Estimated by a model fitted to DFT

formula, symmetry, case, method, result
monoclinic HfO2, -, interstitial Ru [0], surrogate HSE06, diffusion barrier 2.57 eV
silicon, -, Pt at a site normally held by Si as a nearest neighbour of substitutional Cd on the Si site, ML-estimated HSE06, association energy for Cd_Si(-1) + Pt_Si(0) → Cd_Si–Pt_Si(-1) 1.32 eV
wurtzite GaN, P63mc, Ge_Ga-Na_i complex, surrogate HSE06, binding energy (positive if they attract) (Ge_Ga(+1) + Na_i(+1) + 2 e⁻ → Ge_Ga–Na_i(0)) -0.36 eV
bixbyite In2O3, -, first-neighbour pair formed by As substituting for In and Ti on the In sublattice, ML-predicted HSE06, neutral-state association energy 0.24 eV